Machine-learning estimates, not calculations

4H-SiC, As_Si-Mn_Si pair by surrogate HSE06 (remark: shallow levels aren't counted) → +2/+1 charge-state transition energy above the VBM 0.47 eV
monoclinic HfO2 in P21/c, interstitial Co next to interstitial O by ML-predicted HSE06 (remark: shallow levels aren't counted) → +2/+1 level, VBM-referenced 1.71 eV
Hf0.5Zr0.5O2 in hafnia's polar orthorhombic form, with Hf and Zr in alternate (001) planes, Ba_Hf substitutional defect immediately neighbouring the Sr-on-Hf substitution by ML-predicted HSE06 (remark: shallow levels aren't counted) → thermodynamic 0/-2 level above the valence band 1.44 eV
diamond cubic Si in Fd-3m, Mn interstitial as a nearest neighbour of the S_Si substitutional defect by surrogate HSE06 (remark: shallow levels aren't counted) → transition level for +1/0 relative to the VBM 1.03 eV
α-Al2O3, Ga_O-S_O pair by ML-predicted HSE06 (remark: shallow levels aren't counted) → (+7/+5) level measured from the valence band maximum 0.14 eV
alpha-quartz SiO2 in P3221, I on O's site next to Zr on Si's site by surrogate HSE06 (remark: shallow levels aren't counted) → thermodynamic charge transition level (+1/0) from the valence band 5.75 eV
wurtzite GaN in P63mc, Cu on Ga's site next to Mg on Ga's site by estimated HSE06 (remark: shallow levels aren't counted) → transition level above valence band (-2/-3) 2.35 eV
cubic BN, Cd_B-Mn_B complex by ML-predicted HSE06 (remark: shallow levels aren't counted) → transition level above valence band (+1/0) 1.45 eV